Estimated by a model fitted to DFT

compound	space group	case	method	remark	result
wurtzite AlN	P63mc	As on N's site next to Ge on Al's site	ML-estimated HSE06	-	complex binding energy (p-type limit, E_F = E_v, energy cost of separating the pair) -1.22 eV
ZnO	-	vacancy-Li pair (V(Zn)–Li(i))	ML-predicted HSE06	-	complex binding energy (V(Zn)^- + Li(i)^+ -> (V(Zn)–Li(i))^0, energy cost of separating the pair) 1.83 eV
4H-SiC	-	B-Cr pair (B(C)–Cr(i))	ML-predicted HSE06	-	complex binding energy (E_F = E_v + E_g/2, energy cost of separating the pair) 1.4 eV
C	Fd-3m	Si on C's site next to interstitial C	ML-HSE06	-	complex binding energy (Si(C)^0 + C(i)^2- -> (Si(C)–C(i))^2-, energy cost of separating the pair) 2.79 eV
InP	F-43m	C migration by the interstitial mechanism, zinc-blende, charge -2	ML-estimated r2SCAN	-	migration barrier 1.25 eV
monoclinic HfO2	P2_1/c	Mn-vacancy pair (Mn(Hf)–V(O))	estimated HSE06	shallow levels aren't counted	acceptor ionization energy (0/-) 4.13 eV
GaN	-	Sn-Li pair (Sn(Ga)–Li(i))	surrogate HSE06	shallow levels aren't counted	(2+/0) transition level above the valence band 3.04 eV
rutile SnO2	P4_2/mnm	Zn-Co pair (Zn(Sn)–Co(i))	ML-estimated HSE06	shallow levels aren't counted	(2+/+) double donor level above the valence band 0.17 eV
zinc blende BN	-	Cu-Fe pair (Cu(i)–Fe(i))	ML-HSE06	shallow levels aren't counted	(+/0) donor level above the valence band 4.25 eV
Ge	-	W(i) diffusion, charge state +3	estimated r2SCAN	-	migration barrier 1.34 eV
alpha-quartz SiO2	P3_221	Cu-Fe pair (Cu(i)–Fe(i))	ML-estimated HSE06	shallow levels aren't counted	(+/0) donor level above the valence band 5.67 eV
GaAs	-	vacancy-Ni pair (V(Ga)–Ni(i))	ML-predicted HSE06	shallow levels aren't counted	acceptor ionization energy (0/-) 0.07 eV
GaSb	F-43m	Nb migration by the vacancy mechanism, zinc-blende, on Ga's site, paired with a vacancy of Ga, charge +1	ML-predicted HSE06	-	migration barrier 1.85 eV
m-ZrO2	-	B-Si pair (B(Zr)–Si(Zr))	ML-estimated HSE06	-	complex binding energy (B(Zr)^- + Si(Zr)^2- -> (B(Zr)–Si(Zr))^3-, energy cost of separating the pair) 0.53 eV
α-Al2O3	-	La-Te pair (La(Al)–Te(O))	ML-HSE06	-	complex binding energy (La(Al)^+ + Te(O)^4+ -> (La(Al)–Te(O))^5+, energy cost of separating the pair) 1.15 eV
zinc blende ZnS	-	Ga-Ge pair (Ga(Zn)–Ge(Zn))	ML-estimated HSE06	-	complex binding energy (p-type limit, E_F = E_v, energy cost of separating the pair) -0.71 eV
Si2N2O	Cmc21	Mg migration by the interstitial mechanism, orthorhombic, charge 0	ML-estimated r2SCAN	-	migration barrier 0.68 eV
MgO	-	N(i) diffusion, charge state +3	surrogate r2SCAN	-	migration barrier 1.27 eV
Si	-	Cl-Cr pair (Cl(i)–Cr(i))	ML-HSE06	-	complex binding energy (n-type limit, E_F = E_c, energy cost of separating the pair) 1.07 eV
HfZrO4	Pc	C on Hf's site next to S on O's site, an ordered alloy	ML-predicted HSE06	-	complex binding energy (C(Hf)^0 + S(O)^4+ -> (C(Hf)–S(O))^4+, energy cost of separating the pair) 3.95 eV
Sc2O3	Ia-3	Pd migration by the interstitial mechanism, bixbyite, charge +1	surrogate HSE06	-	migration barrier 1.33 eV
anatase TiO2	-	La-Zn pair (La(Ti)–Zn(Ti))	surrogate HSE06	-	complex binding energy (La(Ti)^+ + Zn(Ti)^0 -> (La(Ti)–Zn(Ti))^+, energy cost of separating the pair) 0.86 eV
2H-WSe2	-	C-Ge pair (C(Se)–Ge(W))	ML-estimated HSE06	shallow levels aren't counted	acceptor ionization energy (0/-) 0.26 eV